In place of calculations or measurements, all entries below give a machine-learned model's estimate of what the named method would yield. Some random noise has been added.

Evaluating the binding energy for a complex of an interstitial Al atom and Cl occupying one S site at nearest-neighbour separation in zinc-blende ZnS (remark: all defects neutral) with surrogate HSE06 gives 0.8 eV.
Surrogate HSE06 puts the pair binding strength (energy by which the neutral pair lies below its separate neutral constituents) for Cl at a site normally held by P as a nearest neighbour of the W interstitial in GaP at 0.4 eV.
Surrogate r2SCAN puts the bulk-to-interface transfer energy (dopant energy at the best interface site minus that in the semiconductor) for a single Cr interstitial at the Si(111) face beneath a layer of YTe (remark: an idealized interface) at about -0.94 eV.
For substitutional Y on the Be site paired with the Ni-on-Be substitution at nearest-neighbour distance in BeO, the association energy (energy released on pairing, with all species neutral) at the surrogate HSE06 level of theory is about 1.65 eV.
The table lists the surrogate HSE06 defect-defect binding energy for Si at a site normally held by O with a single S interstitial as its nearest neighbour in ZrO2 (remark: all defects neutral) as 2.9 eV.
Within the surrogate r2SCAN approximation, the relaxed separation energy per unit area for the Pd(111)/ZrO2(110) (polar orthorhombic hafnia structure) junction incorporating 9.4 atoms of Mg per square nanometre (remark: not checked against measurements) takes the value about 1.4 J/m².
[surrogate r2SCAN] The work of separation for corundum-type Al2O3(11-20) coated with Pt(111), with S at a dose of 1.4e15 cm^-2 at the boundary (remark: not checked against measurements) is 0.3 J/m².
Surrogate HSE06 | the BZn3V cluster in silicon (remark: all defects neutral) | total vacancy-dopant binding energy | 6.1 eV
Density functional theory with surrogate r2SCAN+rVV10 puts the relaxed work of separation (impurity left on the energetically preferred surface) for the Cu3Au(111)/ZrO2(101) (tetragonal zirconia structure) boundary decorated with Cl at an areal density of 3.7 nm^-2 (remark: this method failed a lab check: a work of adhesion's change between two substrates) at 0.48 J/m2.
Turning to an overlayer of Ta(110) on GaN(10-10) (wurtzite structure) with F at a dose of 1.2e15 cm^-2 at the buried interface (remark: this method failed its lab check), the surrogate r2SCAN+rVV10 impurity-modified work of separation amounts to 0.6 J/m².
System: one P atom in place of a host Ge atom and Cr on the Ge sublattice side by side in SiGe, ordered as zinc blende (the real alloy is random); functional: surrogate HSE06; binding energy (separated minus paired, all defects neutral): about 1.3 eV.
Q: What is the surrogate r2SCAN+rVV10 work of separation (relaxed, with the impurity staying on whichever surface gives the lower energy) for the Ag(001)/molybdenum disilicide-type WSi2(001) junction incorporating 2.2e14 Mg atoms per square centimetre (remark: this method has passed no lab check, and failed one on pairs that react)? A: about 2.5 J/m².
Using surrogate HSE06, we find that the pairing energy (isolated neutral defects minus neutral pair, positive if bound) for silicon containing an interstitial Co atom and the vanadium interstitial as nearest neighbours is 1.4 eV.
Question: For a vacant site bordered by two P and two Zn in substitutional positions in silicon (remark: all defects neutral), what is the cumulative binding energy in surrogate HSE06? Answer: 6.79 eV.
At the surrogate HSE06 level, the neutral binding energy (referenced to the two isolated neutral defects, positive if pairing is favoured) for a single O vacancy as a nearest neighbour of one Re atom in place of a host Zr atom in monoclinic ZrO2 is about 2.7 eV.
Surrogate r2SCAN | a film of La(111) on CaF2(110) (fluorite structure) with 1 ML of H at the interface (remark: not checked against measurements) | interfacial work of separation (both surfaces relaxed, impurity retained by the one that binds it more strongly) | 1.0 J/m2
For an extra Hf atom between lattice sites at the interface of amorphous Al0.5Ca0.5O0.91N0.23 on Si3Ge(001) (remark: an idealized interface; a learned potential made the glass), surrogate r2SCAN gives the segregation energy per dopant atom as about -2.86 eV.
